The following values are all machine-learning estimates of the named functional's results, rather than calculations or measurements. Some random noise has been added.

We consider Ir(111) deposited over 5.8e14 phosphorus atoms per square centimetre on antifluorite-type Na$_{2}$O(111) (remark: this method failed a lab check: a work of adhesion's change between two substrates), for which the ML-r2SCAN+rVV10 relaxed separation energy per unit area is about 0.5 J/m2.
The short answer is that the ML-HSE06 hybrid DFT binding energy for aluminum substituting for Te as a nearest neighbour of the O_Mo substitutional defect in single-layer MoTe$_{2}$ (remark: all defects neutral) is about 3.40 eV.
Estimated binding energy (positive if they attract) (between neutral defects) for Pd on B's site next to interstitial Cr in BN (F-43m) (ML-HSE06 hybrid DFT): 2.59 eV.
We consider single-layer MoSe$_{2}$ containing substitutional copper on the Mo site and fluorine on the Se sublattice as nearest neighbours, for which the ML-HSE06 hybrid DFT binding energy (drop in energy from two distant neutral defects to one neutral pair) is 2.2 eV.
As for Cu(111) bonded to Si-ended W5Si3-type W$_{5}$Si$_{3}$(110) with hydrogen at a coverage of 0.67 ML in between (remark: not checked against measurements), the relaxed work of separation with ML-r2SCAN meta-GGA comes out at about 1.0 J/m2.
In ML-r2SCAN meta-GGA, the relaxed work of separation associated with Re(0001) on monoclinic tungsten trioxide-type WO$_{3}$(010) with 1.4e15 atoms/cm² of boron between them (remark: not checked against measurements) is 0.69 J/m2.
With the ML-HSE06 hybrid DFT functional, the binding energy of the complex (neutral pair from neutral constituents, > 0 is attractive) for the (Hf$_{\mathrm{i}}$ + F$_{\mathrm{Ge}}$) complex in zinc-blende Si$_{0.5}$Ge$_{0.5}$ (F$\bar{4}$3m, cubic, compositionally ordered alloy) works out to 2.9 eV.
ML-r2SCAN+rVV10 predicts the relaxed work of adhesion for the Au(111)/Re-ended rhenium diboride-type ReB$_{2}$(0001) junction incorporating 1.2e15 fluorine atoms per square centimetre (remark: this method has passed no lab check, and failed one on pairs that react) to be about 0.3 J/m2.
In the ML-r2SCAN meta-GGA description of the Pt_i defect at the interface of Er on Si(100) (remark: an idealized interface), the energy of segregation (dopant at the optimal interface site minus dopant in the semiconductor) is about -3.8 eV.
Checked the ML-HSE06 hybrid DFT binding energy for neutral pair from neutral constituents (positive = bound) for the Co-Cr pair (Co$_{i}$–Cr$_{i}$) in Si-I and got 1.2 eV.
For the Hf$_{5}$Si$_{3}$ (Mn5Si3 type)/Si(111) heterointerface hosting the copper interstitial (remark: an idealized interface), the bulk-to-interface transfer energy (dopant energy at the best interface site minus that in the semiconductor) expected from ML-r2SCAN meta-GGA is -1.5 eV.
ML-r2SCAN meta-GGA predicts the segregation energy per dopant atom for magnesium on the Si sublattice at the TiAl$_{2}$/Si(111) interface (remark: an idealized interface) to be -4.2 eV.
For the copper-carbon pair ($\mathrm{Cu_{i}}$–$\mathrm{C_{Ge}}$) in zinc blende Si$_{0.5}$Ge$_{0.5}$ (an ordered alloy), the binding energy for neutral defects (isolated defects minus complex) at the ML-HSE06 hybrid DFT level of theory is 0.2 eV.
ML-r2SCAN meta-GGA interface segregation energy (referenced to the dopant inside the semiconductor, negative if the best interface site attracts it) for the B_Si substitutional defect located at the SiGe(110)/IrSi boundary (remark: an idealized interface): -0.40 eV.
For reference, the ML-HSE06 hybrid DFT binding energy for neutral defects (positive means attraction) for the (Sc_Zn–Na_i) defect complex in ZnSe is about 0.7 eV.
Based on ML-r2SCAN meta-GGA, the segregation energy (negative when the best interface site is more stable than a site inside the semiconductor) for the Zr_i defect at the interface of Ge(110) with an overlayer of Ru (remark: an idealized interface) is estimated at -2.44 eV.
